Rough figures, taken from calculations and perturbed at random

| Compound | System | Method | Charge-neutral pair binding energy [eV] |
|---|---|---|---|
| monoclinic HfO2 | Nb on the Hf site next to a Sn_Hf substitution | approximate HSE06 | -0.41 |